# Neural-network predictions (not simulated directly)

ML-r2SCAN gives GaIn3P4 (No. 215) an electronic part of the relative permittivity (ε_el) of 9.6.
ML-r2SCAN+U and HSE06 predicts that KBa5BiZn3Ge5O21 (P21) has an electronic part of the relative permittivity (ε_el) of 3.21.
ML-HSE06 gives AlCrLa2O6 (No. 2) an electronic part of the relative permittivity (ε_el) of 4.55.
ML-r2SCAN+U and HSE06 predicts that Ga2Be3Si6O18 (No. 21) has an electronic part of the relative permittivity (ε_el) of 2.44.
ML-HSE06 predicts that Sc4MnZnO8 (No. 216) has an electronic part of the relative permittivity (ε_el) of 3.87.
ML-r2SCAN predicts that Li2Lu2Te3S8 (Fmmm) has an electronic part of the relative permittivity (ε_el) of 10.1.
ML-HSE06 gives Nb9VO25 (I-4) an electronic part of the relative permittivity (ε_el) of 4.86.
ML-HSE06 predicts that RhSc2SbO7 (No. 74) has an electronic part of the relative permittivity (ε_el) of 4.67.